Machine-learning estimates, not calculations

zinc-blende Si₀.₅Ge₀.₅, vacancy–Cr complex (Va_Ge–Crᵢ), an ordered alloy; ML-predicted HSE06; Eb (Va_Ge[0] + Crᵢ[+] ⇌ (Va_Ge-Crᵢ)[+], energy cost of separating the pair): 2.01 eV
tetragonal SnO, Cl–Sb complex (ClO–SbSn); ML-estimated HSE06; Eb (Fermi energy at mid-gap, energy cost of separating the pair): -0.38 eV
cubic BAs [F4̄3m], Lu hopping between interstitial positions, zinc-blende, q=+3; surrogate r2SCAN; migration barrier: 2.38 eV
4H-SiC [P6₃mc], Bi–C complex (BiC–CSi); estimated HSE06; Eb (Fermi energy at the valence band edge, energy cost of separating the pair): 1.94 eV
monoclinic InGaZnO₄ [P2/m], Al–Ga complex (AlZn–GaO), an ordered alloy; ML-predicted HSE06; Eb (neutral defects, energy cost of separating the pair): 1.26 eV
Si, diffusion of the C_Si-Va_Si complex, q=0; ML-HSE06; migration barrier: 2.72 eV
rutile SnO₂ [P4₂/mnm], As–Sb complex (AsO–SbSn); estimated HSE06; Eb (As_O[+] + Sb_Sn[+] ⇌ (As_O-Sb_Sn)[2+], energy cost of separating the pair): -0.16 eV
zirconium nitride [#225], vacancy-assisted diffusion of substitutional Ag on N sites, rock-salt; ML-predicted r2SCAN; migration barrier: 3.79 eV
monoclinic ZrO₂, Ba–Cd complex (BaZr–CdZr); estimated HSE06 (remark: shallow levels aren't counted); (0/−) acceptor level above the valence band: 1.16 eV
α-quartz SiO2 [P3221], S on O's site next to Te on O's site; surrogate HSE06; Eb (S_O[0] + Te_O[0] ⇌ (S_O-Te_O)[0], energy cost of separating the pair): 0.39 eV
zinc-blende GaAs [F-43m], Ga on As's site next to interstitial Mn; estimated HSE06 (remark: shallow levels aren't counted); (0/−) acceptor level above the valence band: 0.94 eV
cubic Cu₂O [Pn3̄m], Hf hopping between interstitial positions, cuprite, q=+4; ML-predicted r2SCAN; migration barrier: 1.28 eV
sapphire (Al₂O₃), Ge–W complex (GeAl–WAl); surrogate HSE06; Eb (Ge_Al[−] + W_Al[−] ⇌ (Ge_Al-W_Al)[2−], energy cost of separating the pair): 0.37 eV
Mo, diffusion of the Zn_Mo-Va_Mo complex; surrogate r2SCAN; migration barrier: 1.53 eV
monoclinic HfO₂ [P2₁/c], Fe hopping between interstitial positions, monoclinic, q=+1; ML-estimated r2SCAN; migration barrier: 2.93 eV
ZnO, Sc–vacancy complex (ScZn–VO); ML-predicted HSE06; Eb (Sc_Zn[+] + Va_O[2+] ⇌ (Sc_Zn-Va_O)[3+], energy cost of separating the pair): -1.25 eV
AlN, W–Cl complex (W_Al–Clᵢ); ML-predicted HSE06 (remark: shallow levels aren't counted); (4+/3+) transition level above the valence band: 0.8 eV
tetragonal HfSiO₄ [I4₁/amd], Se hopping between interstitial positions, zircon-type, q=-2; surrogate r2SCAN; migration barrier: 0.54 eV
beta-Ga₂O₃, As–H complex (As_O–Hᵢ); estimated HSE06; Eb (As_O[+] + Hᵢ[+] ⇌ (As_O-Hᵢ)[2+], energy cost of separating the pair): -0.1 eV
c-BN, C–P complex (CB–PB); surrogate HSE06 (remark: shallow levels aren't counted); (+/−) transition level above the valence band: 4.94 eV
cubic diamond (C), Cl–Sn complex (ClC–SnC); ML-predicted HSE06; Eb (Cl_C[0] + Sn_C[0] ⇌ (Cl_C-Sn_C)[0], energy cost of separating the pair): 1.47 eV
MgO, P–N complex (P_Mg–Nᵢ); ML-predicted HSE06; Eb (Fermi energy at mid-gap, energy cost of separating the pair): 2.46 eV
cubic In₂O₃, O–vacancy complex (OIn–VO); estimated HSE06; Eb (O_In[+] + Va_O[2+] ⇌ (O_In-Va_O)[3+], energy cost of separating the pair): 0.62 eV
cubic CaF₂ [Fm3̄m], Ag–Ge complex (AgCa–GeCa); surrogate HSE06 (remark: shallow levels aren't counted); (+/−) transition level above the valence band: 5.13 eV
tetragonal TiO₂ [P4₂/mnm], Mo hopping between interstitial positions, rutile, q=+6; ML-estimated r2SCAN; migration barrier: 1.26 eV
InP, Fe–O complex (Feᵢ–Oᵢ); ML-predicted HSE06; Eb (Fermi energy at the valence band edge, energy cost of separating the pair): 0.43 eV
quartz-type GeO₂, F–Li complex (FO–LiGe); surrogate HSE06 (remark: shallow levels aren't counted); (+/0) donor level above the valence band: 1.1 eV
ZnTe, vacancy–vacancy complex (VZn–VZn); estimated HSE06; Eb (neutral defects, energy cost of separating the pair): 0.98 eV
cubic Y2O3 [Ia-3], Zn on Y's site next to interstitial O; ML-predicted HSE06; Eb (Fermi energy at mid-gap, energy cost of separating the pair): -0.34 eV
hexagonal La₂O₃ [P3̄m1], C–Ga complex (CLa–GaLa); estimated HSE06; Eb (neutral defects, energy cost of separating the pair): 0.86 eV
wurtzite GaN [P63mc], P on N's site next to Si on N's site; surrogate HSE06 (remark: shallow levels aren't counted); (0/−) acceptor level above the valence band: 1.83 eV
ZrSiO4 [I41/amd], Se migration by the interstitial mechanism, zircon-type, charge -2; ML-estimated r2SCAN; migration barrier: 0.46 eV